Estimates, from a fitted model

For each compound: ML-estimated C_12 [GPa]; ML-estimated enthalpy of formation [eV/atom]; ML-estimated shear modulus [GPa]; ML-estimated thermal conductivity [W/m·K]; ML-estimated melting point [K]
Fe-Ni compound Fe0.33Ni0.67 = 144 -0.08 80 130 1665
IrAg2Cl6 (R-3) = 21.9 -0.61 7.7 0.74 628
NaAl3BH13 = 11.0 -0.10 13 3.0 512
Sr-Fe compound SrFe = 18.5 0.18 10 9 1034